Estimates, from a fitted model

Inset: PbC₂O₂N₂; ML-estimated average volume per atom = 13.70 Å³.

Inset: Ba₄Si₂₀Cu₃; ML-estimated average volume per atom = 20.4 Å³.

Inset: La₅Gd₃O₁₂; ML-estimated average volume per atom = 16.31 Å³.

Inset: ErMgAu [Pnma]; ML-estimated average volume per atom = 22.2 Å³.

Inset: Zn₃SrGe₈N₈O₈; ML-estimated average volume per atom = 13.80 Å³.

Inset: Fe2Hg3S5; ML-estimated average volume per atom = 25.3 Å³.

Inset: H₂P₂SCO₇; ML-estimated average volume per atom = 13.74 Å³.

Inset: SrNiSe₂S₆; ML-estimated average volume per atom = 23.0 Å³.

Inset: CsSi2N3; ML-estimated average volume per atom = 15.57 Å³.

Inset: PPd2H2; ML-estimated average volume per atom = 11.48 Å³.